Machine-learning estimates, not calculations

Calculations on Mo-vacancy-assisted migration of Mo-site B in bcc molybdenum with ML-estimated DFT (r2SCAN) yield a migration barrier of 1.46 eV. With surrogate hybrid DFT (HSE06), we obtain for a pair made of a Ge substitutional on Si and a P substitutional on Si in β-trisilicon tetranitride a binding energy Eb for neutral defects (energy cost of separating the pair) of 0.17 eV. Calculations on a pair made of a Cr interstitial defect and a Cr interstitial defect in cubic aluminium arsenide with ML-estimated hybrid DFT (HSE06) (remark: shallow levels aren't counted) yield a trap level Et − Ev (+1/+2) of 0.89 eV. With ML-predicted hybrid DFT (HSE06), we obtain for Cl on F's site next to Sn on Ca's site in CaF2 (Fm-3m) (remark: shallow levels aren't counted) a trap depth Ec − Et (+2/+3) of 8.96 eV. With surrogate hybrid DFT (HSE06), we obtain for a pair made of a S substitutional on O and a Si substitutional on Al in sapphire (aluminum(III) oxide) a binding energy Eb for S(O)[0] + Si(Al)[-3] → (S(O)-Si(Al))[-3] (energy cost of separating the pair) of 1.15 eV. With ML-hybrid DFT (HSE06), we obtain for C-vacancy-assisted migration of C-site Fe in 4H-carborundum (q = -2) a migration barrier of 4.16 eV. With ML-estimated hybrid DFT (HSE06), we obtain for Sr on Ge's site next to vanadium (V, which isn't a vacancy) on Ge's site in zinc-blende SiGe (F-43m) (an ordered alloy) (remark: shallow levels aren't counted) a trap depth Ec − Et (0/+1) of 0.66 eV. With ML-hybrid DFT (HSE06), we obtain for O-vacancy-assisted migration of O-site As in monoclinic hafnium(IV) oxide (q = +1) a migration barrier of 2.9 eV. Calculations on a pair made of a Ge substitutional on Ga and a Ta substitutional on Ga in wurtzite gallium mononitride (P63mc) with estimated hybrid DFT (HSE06) yield a binding energy Eb for EF at midgap (energy cost of separating the pair) of -0.88 eV. With estimated hybrid DFT (HSE06), we obtain for a pair made of a C substitutional on Ga and a vanadium interstitial defect in zinc-blende gallium monoarsenide a binding energy Eb for EF at the VBM (energy cost of separating the pair) of -0.13 eV. With ML-predicted hybrid DFT (HSE06), we obtain for Ga on Ge's site next to In on Ge's site in rutile GeO2 (P42/mnm) a binding energy Eb for Ga(Ge)[0] + In(Ge)[0] → (Ga(Ge)-In(Ge))[0] (energy cost of separating the pair) of 0.59 eV. With ML-hybrid DFT (HSE06), we obtain for Sc on Al's site next to Te on N's site in wurtzite AlN (P63mc) a binding energy Eb for Sc(Al)[0] + Te(N)[0] → (Sc(Al)-Te(N))[0] (energy cost of separating the pair) of 0.54 eV. With estimated hybrid DFT (HSE06), we obtain for Sn on Ga's site next to interstitial O in zinc-blende GaSb (F-43m) a binding energy Eb for neutral defects (energy cost of separating the pair) of 0.01 eV. Calculations on a pair made of an Al substitutional on La and a W substitutional on La in hexagonal lanthanum sesquioxide (P-3m1) with estimated hybrid DFT (HSE06) yield a binding energy Eb for Al(La)[0] + W(La)[+3] → (Al(La)-W(La))[+3] (energy cost of separating the pair) of 0.57 eV. Calculations on a pair made of C on a lattice site and a vanadium interstitial defect in diamond cubic elemental silicon with ML-estimated hybrid DFT (HSE06) yield a binding energy Eb for C(Si)[0] + vanadium(i)[0] → (C(Si)-vanadium(i))[0] (energy cost of separating the pair) of 0.26 eV. With estimated hybrid DFT (HSE06), we obtain for a pair made of a C substitutional on O and a Ca substitutional on Si in alpha-quartz silicon(IV) oxide (remark: shallow levels aren't counted) a trap level Et − Ev (+1/+2) of 2.71 eV. Calculations on Ti(i) diffusion in wurtzite beryllium monoxide (q = +2) with surrogate DFT (r2SCAN) yield a migration barrier of 1.54 eV. Calculations on He(i) diffusion in fcc gold with estimated DFT (r2SCAN) yield a migration barrier of 0.28 eV. Calculations on a pair made of a H interstitial defect and a N interstitial defect in monoclinic zirconium(IV) oxide (P21/c) with ML-estimated hybrid DFT (HSE06) yield a binding energy Eb for H(i)[+1] + N(i)[-2] → (H(i)-N(i))[-1] (energy cost of separating the pair) of 1.16 eV. Calculations on a pair made of a Li interstitial defect and a Sc self-interstitial in bixbyite scandium sesquioxide with estimated hybrid DFT (HSE06) (remark: shallow levels aren't counted) yield a trap level Et − Ev (0/+1) of 5.17 eV. With ML-hybrid DFT (HSE06), we obtain for a pair made of a Ta substitutional on Ga and a Ni interstitial defect in β-gallium sesquioxide a binding energy Eb for Ta(Ga)[+1] + Ni(i)[+1] → (Ta(Ga)-Ni(i))[+2] (energy cost of separating the pair) of 0.02 eV. Calculations on a pair made of a Se substitutional on O and an Y substitutional on Hf in ordered Hf0.5Zr0.5O2 (Pc) (an ordered alloy) with estimated hybrid DFT (HSE06) yield a binding energy Eb for Se(O)[+6] + Y(Hf)[+1] → (Se(O)-Y(Hf))[+7] (energy cost of separating the pair) of 1.39 eV. Calculations on F on N's site next to Y on B's site in BN (F-43m) with ML-estimated hybrid DFT (HSE06) yield a binding energy Eb for F(N)[-2] + Y(B)[0] → (F(N)-Y(B))[-2] (energy cost of separating the pair) of 3.19 eV. With surrogate hybrid DFT (HSE06), we obtain for Ru(i) diffusion in garnet Y3Al5O12 (q = +4) a migration barrier of 1.52 eV. Calculations on a pair made of a Mg substitutional on Hf and a Na substitutional on Si in hafnon (hafnium(IV) silicate) with surrogate hybrid DFT (HSE06) (remark: shallow levels aren't counted) yield a trap level Et − Ev (-5/-4) of 3.62 eV. Calculations on a pair made of a Li substitutional on Cu and a P substitutional on Cu in cuprite (red copper oxide) with ML-predicted hybrid DFT (HSE06) (remark: shallow levels aren't counted) yield a trap level Et − Ev (+1/+2) of 0.65 eV. With ML-estimated hybrid DFT (HSE06), we obtain for a pair made of a Ga substitutional on P and a S substitutional on P in zinc-blende indium monophosphide a binding energy Eb for EF at midgap (energy cost of separating the pair) of 0.26 eV. Calculations on a pair made of an As substitutional on Te and a Be substitutional on Cd in zinc-blende cadmium(II) telluride with ML-estimated hybrid DFT (HSE06) yield a binding energy Eb for EF at midgap (energy cost of separating the pair) of 0 eV. Calculations on W(i) diffusion in diamond-cubic carbon (q = +2) with ML-estimated DFT (r2SCAN) yield a migration barrier of 3.4 eV. Calculations on Pd(i) diffusion in anatase titanium(IV) oxide (q = +4) with ML-hybrid DFT (HSE06) yield a migration barrier of 1.6 eV. With ML-hybrid DFT (HSE06), we obtain for Sn on In's site next to interstitial Cu in CuAu-I ordered InGaAs2 (P-4m2) (an ordered alloy) a binding energy Eb for Sn(In)[+1] + Cu(i)[+1] → (Sn(In)-Cu(i))[+2] (energy cost of separating the pair) of -0.33 eV. With surrogate DFT (r2SCAN), we obtain for Pt migration by the vacancy mechanism in TiSi2 (Fddd) (C54, on Si's site, paired with a vacancy of Si) a migration barrier of 1.37 eV.